Output of a DFT surrogate for materials that may not exist.

| Formula | Symmetry | System | Method | Remark | Result |
|---|---|---|---|---|---|
| a-La<sub>2</sub>O<sub>3</sub>-P<sub>2</sub>O<sub>5</sub>-SiO<sub>2</sub> (molar ratio 30:23.8:46.2) | - | - | ML-r2SCAN+rVV10 | a learned potential made the glass | E 64 GPa |
| Ag<sub>8</sub>Au<sub>2</sub>Te<sub>5</sub>Br<sub>30</sub> | P-1 | - | ML-r2SCAN meta-GGA | - | modulus of rigidity 4.78 GPa |
| radium palladium hydride Ra<sub>3</sub>Pd<sub>2</sub>H<sub>12</sub> | P-3m1 | - | ML-HSE06 hybrid DFT | - | estimated VBM–CBM gap 0.48 eV |
| AgAsTeO<sub>6</sub> | P312 | - | ML-HSE06 hybrid DFT | - | static dielectric constant κ 8.5 |
| a-GeO<sub>2</sub>-PbO (molar ratio 60:40) | - | - | ML-r2SCAN with HSE06's shift | a learned potential made the glass; this method failed a lab check | estimated E<sub>g</sub> (Tauc) 3.89 eV |
| Sr<sub>2</sub>Ga<sub>9</sub>Ir<sub>6</sub>Os<sub>2</sub>Rh<sub>7</sub> | C2/m | - | ML-r2SCAN meta-GGA | - | bulk modulus 176 GPa |
| CdS (0001) contacted by NbPd<sub>3</sub> | - | - | ML-r2SCAN meta-GGA | - | interfacial energy per unit area (γ<sub>int</sub>) 0.72 J/m2 |
| K2Li2B2O5 | Cmcm | (111) surface | ML-r2SCAN meta-GGA | - | ionization potential (IP) 4.01 eV |
| Rb<sub>3</sub>GePSe<sub>7</sub> | P-1 | I incorporated on the Se sublattice | ML-r2SCAN+rVV10 with HSE06 band edges | further charges may be stable | (+/0) thermodynamic transition level above the valence band edge 1.13 eV |
| platinum barium strontium arsenide Pt<sub>4</sub>Ba<sub>2</sub>SrAs<sub>4</sub> | Immm | - | ML-r2SCAN meta-GGA | - | formation enthalpy -1.01 eV per atom |
| amorphous Co55Fe29B13Si3 | - | - | ML-r2SCAN meta-GGA | a learned potential made the glass | formation energy per atom (E<sub>form</sub>) 0.01 eV per atom |
| Zr<sub>2</sub>I<sub>3</sub>Cl(013) surface | Pmn2<sub>1</sub> | - | ML-r2SCAN meta-GGA | - | surface energy σ 0.16 J/m2 |